Estimates for ideal, clean interfaces

ML-predicted r2SCAN+rVV10 predicts that silver(001) deposited on lanthanum hexaboride (111) (remark: this method has passed no lab check, and failed one on pairs that react) has a work of separation of 1.37 J/m2.
ML-predicted r2SCAN+rVV10 gives a film of stannite Cu₂CdGeTe₄(001) on zinc-blende zinc telluride (100) a work of separation of 0.71 J/m2.
ML-predicted r2SCAN+rVV10 gives a film of Chevrel-phase Mo₃Te₄(11-20) on tetragonal tin(101) a work of separation of 0.66 J/m2.
ML-predicted r2SCAN+rVV10 gives a film of fcc aluminum(111) on hexagonal InGaO₃(0001) (remark: this method failed a lab check: work of separation) a work of separation of 1.76 J/m2.
ML-predicted r2SCAN+rVV10 predicts that a film of tetragonal thorium oxysulfide (001) on PbFCl-type barium hydride chloride (001) has a work of separation of 0.28 J/m2.
ML-predicted r2SCAN+rVV10 predicts that a film of δ-ZnCl₂(010) on orthorhombic ruthenium diantimonide (010) has a work of separation of 0.7 J/m2.
ML-predicted r2SCAN+rVV10 predicts that copper(001) deposited on zinc blende-type boron nitride (110) (remark: this method failed its lab check) has a work of separation of 1.39 J/m2.
ML-predicted r2SCAN+rVV10 predicts that a film of tetragonal Cu₂HgSiTe₄(001) on orthorhombic RbO(001) has a work of separation of 0.29 J/m2.
ML-predicted r2SCAN+rVV10 predicts that P6/mmm TiB2(0001) on Pm-3m HoTl(110) has a work of separation of 3.59 J/m2.
ML-predicted r2SCAN+rVV10 predicts that a film of tetragonal titanium trialuminide (101) on layered lithium niobite (0001) (remark: this method failed a lab check: work of separation) has a work of separation of 0.93 J/m2.
ML-predicted r2SCAN+rVV10 predicts that a film of trigonal zirconium disulfide (0001) on cubic gallium antimonide (100) has a work of separation of 0.37 J/m2.
ML-predicted r2SCAN+rVV10 gives a film of orthorhombic YGe₃(010) on hexagonal LaGa₂(10-12) a work of separation of 2.25 J/m2.
ML-predicted r2SCAN+rVV10 gives a film of orthorhombic distrontium silicide (001) on monoclinic bismuth dioxide (100) a work of separation of 2.84 J/m2.
ML-predicted r2SCAN+rVV10 predicts that a film of tantalum nitride (10-10) (P-6m2) on orthorhombic palladium tetrafluoride (010) (remark: this method failed a lab check: work of separation) has a work of separation of 4.15 J/m2.
ML-predicted r2SCAN+rVV10 predicts that a film of orthorhombic titanium digermanide (111) on hexagonal cadmium sulfide (11-20) (remark: this method failed a lab check: work of separation) has a work of separation of 0.5 J/m2.
ML-predicted r2SCAN+rVV10 gives Pm-3m BaSnO3(100) on P21/c XeF3(11-1) a work of separation of 0.83 J/m2.
ML-predicted r2SCAN+rVV10 predicts that a film of C15 LuIr₂(100) on monoclinic Zn₃Mo₂O₉(001) (remark: this method failed a lab check: work of separation) has a work of separation of 2.1 J/m2.
ML-predicted r2SCAN+rVV10 predicts that a film of CsCl-type SmRh(100) on orthorhombic lead chloride (100) (remark: this method failed a lab check: work of separation) has a work of separation of 1.81 J/m2.
ML-predicted r2SCAN+rVV10 gives P63/mmc Co(0001) on R-3m NaN3(01-12) (remark: this method failed a lab check: work of separation) a work of separation of 0.55 J/m2.
ML-predicted r2SCAN+rVV10 predicts that a film of cubic thorium mononitride (100) on trigonal platinum disulfide (0001) (remark: this method failed a lab check: work of separation) has a work of separation of 1.92 J/m2.
ML-predicted r2SCAN+rVV10 gives P63/m Nb3S4(10-10) on Pm-3m YPd3(110) a work of separation of 2.01 J/m2.
ML-predicted r2SCAN+rVV10 gives calcium(001) deposited on sodium tantalate (010) (remark: this method failed a lab check: a work of adhesion's change between two substrates) a work of separation of 1.05 J/m2.
ML-predicted r2SCAN+rVV10 gives a film of cubic HoTl(111) on cubic TaIr₃(111) a work of separation of 3.52 J/m2.
ML-predicted r2SCAN+rVV10 gives a film of cubic Li₂AgSb(110) on cubic rubidium auride (110) a work of separation of 0.75 J/m2.
ML-predicted r2SCAN+rVV10 predicts that a film of L12 VIr₃(100) on scheelite calcium tungstate (001) (remark: this method failed a lab check: work of separation) has a work of separation of 2.18 J/m2.
ML-predicted r2SCAN+rVV10 gives a film of tin selenide (100) (Pnma) on rhombohedral iron borate (0001) a work of separation of 0.72 J/m2.
ML-predicted r2SCAN+rVV10 gives a film of AlB2-type yttrium disilicide (10-10) on trigonal CaZn₂As₂(10-11) (remark: this method failed a lab check: work of separation) a work of separation of 0.75 J/m2.
ML-predicted r2SCAN+rVV10 predicts that a film of fcc copper(110) on cubic YPd₃(110) has a work of separation of 3.27 J/m2.
ML-predicted r2SCAN+rVV10 gives a film of C49 zirconium disilicide (010) on hexagonal nickel antimonide (10-10) a work of separation of 2.13 J/m2.
ML-predicted r2SCAN+rVV10 gives a film of cubic ytterbium(111) on monoclinic Nb₂Se(100) a work of separation of 1.68 J/m2.
ML-predicted r2SCAN+rVV10 gives a film of fcc silver(110) on hexagonal Pt₂Ge(10-10) a work of separation of 2.39 J/m2.
ML-predicted r2SCAN+rVV10 predicts that a film of orthorhombic calcium titanate (001) on monoclinic SrGa₄O₇(001) has a work of separation of 1.3 J/m2.